These calculated values have been blurred a little, so none is exact.

We consider cubic BaZrO3(100) covered by cubic CaSe(100), for which the approximate r2SCAN+rVV10 with HSE06 band edges band offset VBM(film) − VBM(substrate) is about 2.43 eV.
Going by approximate r²SCAN, the energy of the interstitial configuration in the interior of germanium, measured from the primary interface site for Br as an interstitial at the interface of GaAs on Ge(110) (1.46×10¹⁴ per cm²) (remark: another sort of site lies lower) should be about 0.2 eV.
The electron barrier height shift that approximate r2SCAN (VASP, relaxed, spin orbit: False) assigns to the indium dopant replacing silicon at site 1 of atomic plane 3 (coordinated by 4 Si) at the interface between silicon and amorphous Mo0.33Si0.67, sample 3 is 0.00 eV.
If you need the (1+/0) donor level above the valence band for the vacancy-boron pair (V_C–B_Si) in 3C-CSi (F-43m) (remark: at or just beyond a band edge in HSE06), approximate r²SCAN gives 2.15 eV.
We report the approximate HSE (1+/0) donor level below the conduction band for an interstitial fluorine atom in bixbyite In2O3 (remark: F_i(+1) can rearrange into a lower defect; F_i can rearrange into a lower defect) as about 2.5 eV.
Property: Eb (neutral pair from neutral constituents, isolated defects minus complex); system: F on O's site next to Mg on Si's site in α-quartz SiO2 (P3221) (remark: the host may rearrange around F_O(0); the host may rearrange around Mg_Si(0)); approximate HSE value: about 6.7 eV.
Next is monolayer PtTe2 on Ru(11-20) (remark: the sheet didn't stay whole), where approximate r2SCAN+rVV10 puts the rigid work of separation at about 3.7 J/m^2.
The table lists the approximate HSE metastable (3+/2+) triple donor level below the conduction band for the nitrogen-lanthanum pair (N_O–La_Zr) in monoclinic O2Zr (P21/c) as about 4.07 eV.
Going by approximate HSE, the Eb (neutral pair from neutral constituents, isolated defects minus complex) for Be on Ga's site next to Mn on Ga's site in wurtzite GaN (P63mc) should be 0.85 eV.
In approximate r2SCAN+rVV10, the W_sep associated with cubic PrCd(111) deposited on hexagonal Tc(0001) is 2.8 J/m^2.
[approximate HSE] The metastable (3+/2+) triple donor level below the conduction band for a gallium self-interstitial in beta-Ga2O3 is about 0.3 eV.
Our approximate r2SCAN+rVV10 estimate of the W_sep for cubic GaN(100) deposited on cubic Sc2O3(100) is 2.9 J/m^2.
Q: What is the approximate r²SCAN energy at the substitutional site in the sixth Si atomic layer relative to the main interface site for B in place of Ge or Si at the interface of Ge on Si(111) (1.95×10¹⁴ per cm²)? A: 0.51 eV.
